Values estimated by a neural network for materials that may not exist (not first-principles results)

When monoclinic Sc2K2As2O in C2, monoclinic is calculated with ML-r2SCAN+rVV10 shifted to the HSE06 gap, the refractive index at long wavelengths is 2.6. When monoclinic Sn7Fe2Zn2Sr5 in C2/m, monoclinic is calculated with ML-r2SCAN meta-GGA, the interband ε2 (0.5 eV) is 29. When V_Pd in orthorhombic Pd3Ta2S8 in Pbam, orthorhombic (in the growth that favours it most) is calculated with ML-r2SCAN with HSE06 band edges (remark: further charges may be stable), the formation energy with Fermi level at valence band top (charge +2) is 0.5 eV. We ran ML-r2SCAN shifted to the HSE06 gap + spin-orbit coupling on YScSiO5 in Pbca and found that its onset of direct absorption at 10 per μm is 6.7 eV. We ran ML-r2SCAN meta-GGA on rhombohedral Rh7Ba3Si2 in R-3m, rhombohedral and found that its Poisson ratio is 0.33. We ran ML-r2SCAN meta-GGA on trigonal Cr8VTa3 in P3m1, trigonal and found that its hydrostatic bulk modulus is 256 GPa. We ran ML-r2SCAN+rVV10 on K3Ca2US6 in C2/m and found that its distance to the next valence band of its spin is 0.67 eV. We ran ML-r2SCAN meta-GGA on hexagonal Zn6Ti2Y in P6/mmm, hexagonal and found that its states at the Fermi level is 0.51 per eV per atom. We ran ML-r2SCAN meta-GGA on WRh7 in Fm-3m and found that its bulk over shear modulus is 1.7. When cubic ZnTc4Sc in F-43m, cubic is calculated with ML-r2SCAN meta-GGA, the Poisson ratio is 0.40. When trigonal NpCs2Cl6 in P-3m1, trigonal is calculated with ML-r2SCAN+U, the hole density of states mass is 12 m_e. When monoclinic ScBiRb2S4 in P2/m, monoclinic is calculated with ML-r2SCAN meta-GGA, the bulk over shear modulus is 1.7. When monoclinic C8H6N3NaO2 in C2/c, monoclinic is calculated with ML-HSE06 hybrid DFT, the refractive index is 1.64. We ran ML-r2SCAN meta-GGA on tetragonal Ga2InGe2 in I4/mmm, tetragonal and found that its resistivity times mean free path along worst axis is 21 ×10⁻¹⁶ Ω m². When monoclinic MoTi3 in Cm, monoclinic is calculated with ML-r2SCAN meta-GGA, the longitudinal sound speed is 5.6 km/s. When a-Hf25.2Bi10.2Si2.3O46.8N15.6 is calculated with ML-r2SCAN+rVV10 (remark: a learned potential made the glass), the mean bond length is 2.16 Å. When hexagonal GaNb3N2 in P63/mmc, hexagonal is calculated with ML-r2SCAN meta-GGA, the vibrational free energy (1000 K) is -265 meV/atom. We ran ML-HSE06 hybrid DFT on Si_N in tetragonal Ga2ZnGeN4 in I-42m, tetragonal (remark: further charges may be stable) and found that its transition level below conduction band (0/-1) is 0.8 eV. When monoclinic ordered ZrSi0.5Ge0.5 in P21/m, monoclinic is calculated with ML-r2SCAN meta-GGA, the transverse sound speed is 3.7 km/s. When tetragonal Y4Ge in I4/mmm, tetragonal is calculated with ML-r2SCAN meta-GGA, the sunlight absorbed by an opaque piece is 49 %. When Te_I in tetragonal Cd3Ca3P2I6 in I4/mcm, tetragonal is calculated with ML-r2SCAN, against HSE06's band edges, the defect's deepest level, from the nearer band edge is 0.6 eV. When orthorhombic MgLa2Sr3 in Cmmm, orthorhombic is calculated with ML-r2SCAN meta-GGA, the interband ε2 (1.25 eV) is 25. When monoclinic Si6IrPd in C2/m, monoclinic is calculated with ML-r2SCAN+rVV10, the absorption of a small sphere in water (700 to 1350 nm) is 4.6 μm²/μm³. When YBa8 in P-42m is calculated with ML-r2SCAN meta-GGA, the reflectance (dip in reflectance) is 49 %. When hexagonal NiCoMg14 in P-6m2, hexagonal is calculated with ML-r2SCAN meta-GGA, the estimated band gap with spin-orbit coupling is 0.0 eV. We ran ML-r2SCAN meta-GGA on rhombohedral Rh3SbB3 in R-3, rhombohedral and found that its interband ε2 (3 eV) is 15. We ran ML-r2SCAN meta-GGA on monoclinic GaCa2Si in P21/m, monoclinic and found that its elastic constant (C66) is 42 GPa. We ran ML-r2SCAN with HSE06's shift on amorphous Si69Ba31 oxynitride with 62% N (remark: a learned potential made the glass; this method failed a lab check) and found that its refractive index at 633 nm is 1.90. We ran ML-r2SCAN meta-GGA on trigonal ordered Hf1.5Ti0.5GeC in P-3m1, trigonal and found that its transverse sound speed is 3.2 km/s. When Mn12Fe8Si3Ge2P9N6 in Pmm2 is calculated with ML-r2SCAN meta-GGA, the hydrostatic bulk modulus is 112 GPa. When orthorhombic InZnRu in Imma, orthorhombic is calculated with ML-r2SCAN meta-GGA, the elastic constant (C33) is 228 GPa. We ran ML-DFT-LDA on cubic TlZr3N in Pm-3m, cubic and found that its Young's modulus is 124 GPa.